Estimated by a model fitted to DFT

InGaZnO4 (P2/m), Zr_Ga-V_In complex, an ordered alloy by ML-estimated HSE06 => binding energy of the complex formed via Zr_Ga(+1) + v_In(-3) → Zr_Ga–v_In(-2) 1.13 eV
α-Al2O3 (R-3c), N substituting for O paired with Se replacing an O atom by estimated HSE06 => complex binding energy, N_O(0) + Se_O(0) → N_O–Se_O(0) 0.45 eV
monoclinic HfO2, Nb on Hf's site next to W on Hf's site by estimated HSE06 => defect-pair binding energy for Nb_Hf(0) + W_Hf(0) → Nb_Hf–W_Hf(0) 0.05 eV
2H-WS2 (P63/mmc), As_W-Y_W pair by estimated HSE06 => equilibrium binding energy at mid-gap -0.12 eV
rutile SnO2 (P42/mnm), antimony replacing a tin atom beside sulfur replacing an oxygen atom by estimated HSE06 => charge-conserving binding energy for S_O(+6) + Sb_Sn(+1) → S_O–Sb_Sn(+7) -1.46 eV
wurtzite GaN, Mo_Ga-W_Ga pair by estimated HSE06 => charge-conserving binding energy for Mo_Ga(0) + W_Ga(+1) → Mo_Ga–W_Ga(+1) 0.47 eV
Hf0.5Zr0.5O2 in hafnia's polar orthorhombic form, with Hf and Zr in alternate (001) planes, Al at a site normally held by Zr in the first coordination shell of the Cd-on-Hf substitution by estimated HSE06 => pair binding energy at total charge -3 -0.02 eV
monoclinic ZrO2, substitutional Zn on the Zr site adjacent to Li at an interstitial site by surrogate HSE06 => binding energy with pair and constituents neutral 4.89 eV